# Predictions of a model fitted to DFT for known or invented materials (not simulated directly)

Within ML-r²SCAN, MoTe<sub>4</sub>O<sub>5</sub>F<sub>20</sub> [P-1] is found to have an ε<sub>elec</sub> from r2SCAN of 2.26. Within an ML model of a learned potential, glassy GeTiScON (26.1 at.% Ge, 6.3 at.% Ti, 4.8 at.% Sc, 43.9 at.% O and 18.8 at.% N) is found to have a specific mass of 3.97 g/cm³. A dilute Sn solute in Cu [Fm-3m] was studied in ML-r²SCAN, where its ΔH<sub>sol</sub> (elemental solute reference) equals 0.53 eV. Within ML-r²SCAN, a (133)-oriented surface of intermetallic Y<sub>2</sub>Ni<sub>4</sub>Al<sub>5</sub> [Fmmm] is found to have a workfunction of 4.01 eV. Hg in Ni at 400 K was studied in ML-r²SCAN, where its grain boundary segregation free energy equals -0.83 eV. orthorhombic ErAg7Zn5 [Imm2] was studied in ML-r²SCAN (remark: 4f levels left out), where its predicted band-gap energy equals 0.00 eV. Within ML-r²SCAN, thallium in gold at 750 K is found to have a grain boundary segregation free energy of -0.37 eV. BaHf0.5Ge0.5O3/BiAlO3 on LSAT(001) was studied in an ML model of a dielectric-dependent hybrid+SOC (remark: this method failed a lab check), where its CBM of BiAlO<sub>3</sub> relative to BaHf<sub>0.5</sub>Ge<sub>0.5</sub>O<sub>3</sub> equals -2.74 eV. a K<sub>0.5</sub>Na<sub>0.5</sub>TaO<sub>3</sub>/La<sub>0.5</sub>Y<sub>0.5</sub>Sc<sub>0.5</sub>In<sub>0.5</sub>O<sub>3</sub> heterostructure on SrTiO<sub>3</sub>(001) was studied in an ML model of a dielectric-dependent hybrid+SOC (remark: this method failed a lab check), where its VBM of K<sub>0.5</sub>Na<sub>0.5</sub>TaO<sub>3</sub> relative to La<sub>0.5</sub>Y<sub>0.5</sub>Sc<sub>0.5</sub>In<sub>0.5</sub>O<sub>3</sub> equals -0.18 eV. Within ML-r²SCAN, the strontium yttrium tantalum oxide SrY<sub>2</sub>Ta<sub>2</sub>O<sub>9</sub> [R3m] is found to have an ε<sub>elec</sub> from r2SCAN of 4.51. Within ML-r2SCAN+rVV10, glassy aluminum niobium gallium oxide (Al<sub>0.44</sub>Nb<sub>0.31</sub>Ga<sub>0.25</sub>O<sub>1.81</sub>) (remark: a learned potential made the glass) is found to have a gravimetric density of 4.20 g/cm³. glassy magnesium aluminum scandium oxide (Mg<sub>0.71</sub>Al<sub>0.22</sub>Sc<sub>0.07</sub>O<sub>1.145</sub>) was studied in ML-r²SCAN (remark: a learned potential made the glass), where its energy of formation equals -2.92 eV atom⁻¹. monoclinic magnesium tungstate (11-1) on tetragonal bismuth oxyselenide (103) was studied in ML-r2SCAN+rVV10 with HSE06 band edges, where its VBM of MgWO<sub>4</sub> relative to Bi<sub>2</sub>O<sub>2</sub>Se equals -2.55 eV. O-terminated diamond(111) contacted by Ta<sub>2</sub>Ni was studied in ML-r²SCAN, where its interfacial energy equals -4.79 J/m2. Within ML-r2SCAN and HSE06, CuCd(SO4)2 [P21/c] is found to have a high-frequency dielectric constant ε<sub>∞</sub> of 2.84. Nb5Co12B18 [Pm-3m] was studied in ML-r²SCAN, where its electrical resistivity at 300 K equals 43.4 μΩ·cm.